A fitted model's guesses for real and hypothetical materials (not simulated directly)

When the (1 0 7) facet of Ga3Pd4Sb4 (Immm) is calculated with an ML model of the study of adsorption in HSE06 (starting from r²SCAN+rVV10's structures), the adsorption energy of CO by HSE06 is -0.46 eV.
When Pd8GaSb2 (Immm) is calculated with ML-r2SCAN meta-GGA, the estimated band gap is 0.00 eV.
When ScTi3N4 (Pm-3m) is calculated with ML-DFT (PBEsol), the formation energy is -1.94 eV/atom.
We ran ML-r2SCAN meta-GGA on the (1 1 -1) facet of Tl2S3 (C2/c) (from the bulk band edges) and found that its ionization energy is 4.72 eV.
When Al0.57Ti0.43O1.71 glass is calculated with ML-r²SCAN+rVV10 (remark: a learned potential made the glass), the density is 3.55 g/cm³.
We ran ML-r²SCAN+rVV10 on amorphous Si60Ge27Zr13 oxide (remark: a learned potential made the glass) and found that its formation energy is -2.70 eV/atom.
When amorphous Ti48Sb28Zr24 oxide is calculated with ML-r2SCAN meta-GGA (remark: a learned potential made the glass), the static dielectric constant is 21.6.
We ran ML-r2SCAN meta-GGA on C10H8AuCl2N3O3 (C2/c) (at 300 K) and found that its isotopically pure lattice thermal conductivity is 1.27 W/(m K).
We ran ML-r2SCAN meta-GGA on the (103) surface of BaCu2As2 (P4/nmm) and found that its adsorption energy of O by r2SCAN is -0.08 eV.
When the (10-10) facet of SrCa8Bi6 (R-3) (from the bulk band edges) is calculated with ML-r²SCAN+rVV10, the ionization energy is 3.59 eV.
We ran ML-r2SCAN meta-GGA on Ti2Al5Te5 (I4/mmm) and found that its bulk modulus is 38.5 GPa.
We ran ML-r²SCAN+rVV10 on an AgInSe2(101)/VH2(111) junction (remark: this method failed a lab check) and found that its work of separation is 0.82 J/m².